All results below come from a machine-learned surrogate that estimates what the named method would give; none is a calculation or measurement. Some random noise has been added.

Checked the ML-HSE06 pair binding strength (energy by which the neutral pair lies below its separate neutral constituents) for substitutional P on the As site adjacent to interstitial Cu in zinc-blende BAs and got 0.7 eV.
If ML-HSE06 is used for one Te atom in place of a host O atom adjacent to an extra Mo atom between lattice sites in GeO2 (P3121), the resulting pair binding strength (energy by which the neutral pair lies below its separate neutral constituents) is -0.88 eV.
[ML-r2SCAN] The dopant segregation energy for an extra Ta atom between lattice sites at the interface between Pt and Si(110) (remark: an idealized interface) is -2.4 eV.
Q: What is the ML-r2SCAN relaxed work of separation for an interface holding 4.9 atoms of S per square nanometre between CuAu(101) and Ru-ended RuSi(111) (caesium chloride structure) (remark: not checked against measurements)? A: 0.9 J/m².
ML-r2SCAN interface segregation energy for Be on the Si sublattice at the interface of Mo2C on SiGe(001) (remark: an idealized interface): about -1.40 eV.
Within ML-r2SCAN+rVV10, the relaxed work of separation (cost per unit area of detaching the film, with the impurity on the more favourable face) for AgMg(110) in contact with W2B(101) (CuAl2 structure) across an interface containing Ti at 3.3 atoms per nm² (remark: this method has passed no lab check, and failed one on pairs that react) comes to 2.82 J/m².
According to ML-r2SCAN, the segregation energy (energy change on moving the dopant from inside the semiconductor to its most stable interface site) for one Nb atom in an interstitial position sitting between the Sc film and the Ge(111) surface (remark: an idealized interface) equals about -3.6 eV.
Evaluating the cumulative binding energy for a monovacancy with two S and one B substituted in its first shell in Si (Fd-3m) (remark: all defects neutral) with ML-HSE06 gives about 6.4 eV.
For the Bi(0001)/anti-anatase-type Mo2N(100) junction incorporating H at an areal density of 11.9 nm^-2 (remark: this method has passed no lab check, and failed one on pairs that react), ML-r2SCAN+rVV10 gives the relaxed work of separation (impurity left on the energetically preferred surface) as about 0.4 J/m2.
